Q: What does ML-r2SCAN meta-GGA give for YAg2ScO4 (space group #164)?
A: The high-frequency dielectric constant ε_∞ (r2SCAN) is 4.9.

Q: What does ML-r2SCAN meta-GGA give for LaIr2 on InAlP2(110)?
A: The interfacial energy γ is 0.1 J/m².

Task: estimate the ML model of a dielectric-dependent hybrid+SOC result for the junction between β-Ga0.5Al1.5O3 and β-Ga1.25Al0.75O3, (010) orientation, at the in-plane lattice constant of β-Ga2O3 (remark: this method failed a lab check).
Answer: valence-band offset (β-Al1.5Ga0.5O3 minus β-Al0.75Ga1.25O3) -0.1 eV

Task: estimate the ML-r2SCANh result for YScO2(O2) (space group #10).
Answer: predicted bandgap 4.8 eV

Task: estimate the ML-r2SCAN meta-GGA result for Sc8Ga2Sn (space group #12).
Answer: heat of formation -0.4 eV atom⁻¹

Task: estimate the ML-r2SCAN meta-GGA result for Ag2Si2O5 (space group Pbcn).
Answer: mean κ_lat at 300 K with no phonon–isotope scattering (r2SCAN phonon BTE) 1.4 W m⁻¹ K⁻¹

Task: estimate the ML-r2SCAN meta-GGA result for a BePd contact to Ga2AsP (001).
Answer: interfacial energy γ 1.0 J/m²

Task: estimate the ML-r2SCAN+rVV10 result for SnO2 (101) (P42/mnm) deposited on CaGa2As2 (20-25) (R-3m) (remark: this method failed a lab check).
Answer: work of interfacial separation 1.4 J/m²

Task: estimate the ML-r2SCAN meta-GGA result for AcBiO3 (space group #62).
Answer: high-frequency dielectric constant ε_∞ (r2SCAN) 5.0

Task: estimate the ML-DFT (PBEsol) result for the (21-30) surface of MgS (space group P63mc).
Answer: IP 6.5 eV

Q: What does ML-r2SCAN meta-GGA give for a La4Rh3 contact to AlN (10-10)?
A: The interfacial energy γ is 1.4 J/m².

Task: estimate the ML-r2SCAN with HSE06's shift result for amorphous Ge–Sb–Te–Se (30 at.% Ge, 21 at.% Sb, 21 at.% Te and 28 at.% Se) (remark: a learned potential made the glass; this method failed a lab check).
Answer: predicted Tauc band gap 0.6 eV

Q: What does ML-r2SCAN meta-GGA give for an InTi/ZrO2 stack (remark: a learned potential made the glass; this method failed a lab check)?
A: The effective workfunction Φ_eff is 3.8 eV.

Q: What does ML-r2SCAN meta-GGA give for the (11-20) face of Ba2AgP (space group #160) (from the bulk band edges)?
A: The IP is 2.8 eV.

Q: What does ML-r2SCAN meta-GGA give for FeGa12Co7 (space group #148)?
A: The predicted bandgap is 0.0 eV.

Q: What does ML-r2SCAN meta-GGA give for the (31-3) face of MgHf3ZrN5 (space group #8)?
A: The work function Φ is 2.0 eV.

Q: What does ML-r2SCAN meta-GGA give for Bi in the Ta matrix (T = 900 K)?
A: The Gibbs energy of GB segregation is -0.7 eV.

Q: What does ML-r2SCAN+rVV10 with HSE06 band edges give for a CuZn (110) coating on corundum-type In2O3 (01−12)?
A: The n-type Schottky barrier is -0.1 eV.

Q: What does ML-r2SCAN+rVV10 give for amorphous Ga–Ge–Se–S (18 at.% Ga, 24 at.% Ge, 15 at.% Se and 43 at.% S) (remark: a learned potential made the glass)?
A: The density is 3.7 g/cm³.

Q: What does ML-DD-RSH-CAM give for an O vacancy (V(O)) in BaGe2O5 (barium digermanate) (space group #62) (remark: further charges may be stable)?
A: The ε(+/0) − E_v is 4.2 eV.

Task: estimate the ML-r2SCAN, with HSE06's ε∞ result for SnLaMnPaO6 (space group #4).
Answer: static k value 29

Task: estimate the ML-r2SCAN meta-GGA result for Ca3Al8Sb4Au3 (space group Fmmm).
Answer: bulk modulus B 64 GPa

Q: What does ML-RPBE give for the (01-15) face of Nb3Zn4Co3Ru3Pt3 (space group #166)?
A: The CO adsorption energy (RPBE) is -1.8 eV.

Q: What does ML-HSE06+SOC give for the junction between In0.5Ga0.5As0.4375P0.5625 and Ga0.75Al0.25P, (001) orientation, at the in-plane lattice constant of GaP (remark: this method failed a lab check)?
A: The conduction-band offset (Al0.25Ga0.75P minus In0.5Ga0.5As0.4375P0.5625) is 0.2 eV.